## non-crystalline (Al₂O₃)₀.₃₄₂(SiO₂)₀.₄₅₆(MgO)₀.₂₀₁
ML-DFT (r2SCAN) results
remark: a learned potential made the glass
formation energy per atom (ΔEf): -3.0 eV/atom

## non-crystalline Si₀.₆Ti₀.₂₅Ta₀.₁₅O₁.₀₃₈N₀.₆₉₂
ML-DFT (r2SCAN) results
remark: a learned potential made the glass
formation energy per atom (ΔEf): -2.1 eV/atom

## non-crystalline Ge₉Si₁₇Te₃₇Se₃₇ (at.%)
ML-r2SCAN+D3 results
remark: a learned potential made the glass
formation energy per atom (ΔEf): -0.1 eV/atom

## non-crystalline Ge₅₁As₁₅Te₁₁Se₂₃ (at.%)
ML-r2SCAN+D3 results
remark: a learned potential made the glass
formation energy per atom (ΔEf): 0.0 eV/atom

## non-crystalline (Al₂O₃)₀.₆₃₉(SiO₂)₀.₃₆₁
ML-DFT (r2SCAN) results
remark: a learned potential made the glass
formation energy per atom (ΔEf): -3.1 eV/atom

## amorphous Si12Sb7Ga8Te73
ML-r2SCAN+D3 results
remark: a learned potential made the glass
formation energy per atom (ΔEf): 0.0 eV/atom

## non-crystalline Ge₁₂Si₂₄Te₆₄ (at.%)
ML-r2SCAN+D3 results
remark: a learned potential made the glass
formation energy per atom (ΔEf): 0.0 eV/atom

## non-crystalline (Y₂O₃)₀.₄(Ta₂O₅)₀.₃₁(Al₂O₃)₀.₂₉
ML-DFT (r2SCAN) results
remark: a learned potential made the glass
formation energy per atom (ΔEf): -3.3 eV/atom

## non-crystalline (Al₂O₃)₀.₅₃₈(SrO)₀.₂₉₂(MgO)₀.₁₆₉
ML-DFT (r2SCAN) results
remark: a learned potential made the glass
formation energy per atom (ΔEf): -3.1 eV/atom

## non-crystalline Si₀.₇₅Al₀.₁₅Y₀.₁O₁.₁₄₁N₀.₄₈₉
ML-DFT (r2SCAN) results
remark: a learned potential made the glass
formation energy per atom (ΔEf): -2.4 eV/atom

## amorphous Te51Mg38Ti11 oxide
ML-DFT (r2SCAN) results
remark: a learned potential made the glass
formation energy per atom (ΔEf): -2.1 eV/atom

## non-crystalline (SiO₂)₀.₇₆₅(Ta₂O₅)₀.₁₄₂(Al₂O₃)₀.₀₉₃
ML-DFT (r2SCAN) results
remark: a learned potential made the glass
formation energy per atom (ΔEf): -2.9 eV/atom

## amorphous Si62Mg38 oxynitride with 32% N
ML-DFT (r2SCAN) results
remark: a learned potential made the glass
formation energy per atom (ΔEf): -2.3 eV/atom

## non-crystalline Si₀.₉Y₀.₁O₁.₃₉₄N₀.₃₇₁
ML-DFT (r2SCAN) results
remark: a learned potential made the glass
formation energy per atom (ΔEf): -2.5 eV/atom

## non-crystalline Ge₂₄Te₇₆ (at.%)
ML-r2SCAN+D3 results
remark: a learned potential made the glass
formation energy per atom (ΔEf): 0.1 eV/atom

## amorphous Si81Ti12Mg7 oxide
ML-DFT (r2SCAN) results
remark: a learned potential made the glass
formation energy per atom (ΔEf): -2.9 eV/atom

## amorphous Y62As31Sc7 oxynitride with 6% N
ML-DFT (r2SCAN) results
remark: a learned potential made the glass
formation energy per atom (ΔEf): -3.1 eV/atom

## non-crystalline (Ga₂O₃)₀.₈₅₂(MgO)₀.₁₄₈
ML-DFT (r2SCAN) results
remark: a learned potential made the glass
formation energy per atom (ΔEf): -2.3 eV/atom

## non-crystalline (Sc₂O₃)₀.₅₃₂(SiO₂)₀.₃₄₉(Al₂O₃)₀.₀₅₆(TiO₂)₀.₀₆₃
ML-DFT (r2SCAN) results
remark: a learned potential made the glass
formation energy per atom (ΔEf): -3.4 eV/atom

## amorphous Ge21As26S53
ML-r2SCAN+D3 results
remark: a learned potential made the glass
formation energy per atom (ΔEf): -0.1 eV/atom

## amorphous Ge83Ta17 oxide
ML-DFT (r2SCAN) results
remark: a learned potential made the glass
formation energy per atom (ΔEf): -2.3 eV/atom

## amorphous La69Mg22Si6Ti3 oxide
ML-DFT (r2SCAN) results
remark: a learned potential made the glass
formation energy per atom (ΔEf): -3.3 eV/atom

## amorphous Se13S87
ML-r2SCAN+D3 results
remark: a learned potential made the glass
formation energy per atom (ΔEf): 0.0 eV/atom

## non-crystalline Si₀.₅₅La₀.₄₅O₁.₂₀₄N₀.₃₈
ML-DFT (r2SCAN) results
remark: a learned potential made the glass
formation energy per atom (ΔEf): -2.8 eV/atom